Machine-learning estimates, not calculations

Compound; Functional; Remark; Interfacial work of separation [J m-2]
Fm3̄m PaN(100)/I4/mcm Ta₂Ni(110) interface; surrogate r2SCAN+rVV10; -; 3.53
Pd(001) on B-ended MoB2(0001) (rhombohedral MoB2 structure); surrogate r2SCAN+rVV10; this method has passed no lab check, and failed one on pairs that react; 4.14